Estimates for ideal, clean interfaces

| crystal | method | remark | work of interfacial separation [J/m²] |
|---|---|---|---|
| orthorhombic Ni2Si (101)/trigonal SrZn2P2 (0001) interface | ML-r2SCAN+rVV10 | this method failed a lab check: work of separation | 1.8 |